- Co5As2P2O16 (P21/c): ML-r²SCAN+U speed of sound (longitudinal) 6.43 km/s
- Sr₆Yb₅Ag₆Bi₁₀ (Cmce): ML-r²SCAN+rVV10 product of resistivity and electron mean free path along the least favourable axis 213 ×10⁻¹⁶ Ω m²
- NbPt5Cd2 (P4/mmm): ML-r2SCAN DOS at EF 0.382 per eV per atom
- Mg₅NiZn₄ (P4/mmm): ML-r2SCAN daylight transmittance of a 10 nm film 21.1 %
- Sn2SbAs3 (Imm2): ML-r²SCAN+rVV10 C33 98 GPa
- NiSi₂Sb (C2/m): ML-r²SCAN+rVV10 DOS at EF 0.252 per eV per atom
- Rh3In (I4/mmm): ML-r2SCAN C13 178 GPa
- Cd₀.₉₃₇₅Zn₀.₀₆₂₅Te/Hg₀.₃₇₅Cd₀.₃₁₂₅Mg₀.₃₁₂₅Te, strained to InSb (110): ML-HSE06+SOC estimated band gap Eg of the first layer 1.19 eV
- MnNi₄Ge₃ (Pm): ML-r2SCAN magnetization 0.026 T
- P4132 Mo3Al2C(100) on P42/nmc HfO2(001): ML-r²SCAN+rVV10 with HSE06 band edges (remark: this method failed a lab check) Schottky barrier Φp 4.64 eV
- Zr₂Rh₅Ge₄ (Fmmm): ML-r2SCAN interband ε2 at 1 eV 30.8
- SrPdPt₂ (R3̄m): ML-r2SCAN heat of formation with spin-orbit effects included -0.70 eV per atom
- Sr₃CaSb₂S (Immm): ML-r²SCAN+rVV10 estimated smallest direct band-gap energy Eg,dir 1.28 eV
- Rh4AuIn5 (P4/mmm): ML-r2SCAN R at λ = 450 nm 44.1 %
- Sr₂P₆O₁₇ (P2₁), fluorine substituting for oxygen, under the most favorable growth conditions for the defect: ML-r²SCAN with HSE06 band edges (remark: further charges may be stable) formation energy at the VBM for charge state 0 2.21 eV
- Cu₂CdGeO₂Se₂ (Fmm2): ML-r2SCAN effective electron mass in the c direction 0.156 m_e
- ZnN₂ (C2/c), evaluated at temperature T = 300 K: ML-r2SCAN lattice thermal conductivity (kL) 10.0 W m⁻¹ K⁻¹
- CoRh₅La₄ (P4/mmm): ML-r2SCAN product of bulk resistivity and mean free path (ρ0λ) along the optimal axis 21.0 ×10⁻¹⁶ Ω m²
- CdZn₂S₃ (Imm2), (011) slab: ML-r2SCAN estimated band gap at the surface 2.16 eV
- Bi₂₄P₂O₄₁ (P222): ML-r²SCAN shifted to the HSE06 gap threshold energy for direct absorption of 1 per micrometer 3.37 eV
- La₃AuSnSe₇ (P6₃): ML-r²SCAN+rVV10 Poisson's ratio (μ) 0.290
- Nb2Au3Si (C2221): ML-r2SCAN −Re(ε)/Im(ε) at a wavelength of 633 nm 0.03
- SnO₂(N₂O₄) (P2₁/c): ML-r2SCAN effective electron mass in the c direction 3.8 m_e
- LaPd (Pm-3m): ML-r2SCAN tensile modulus 45.9 GPa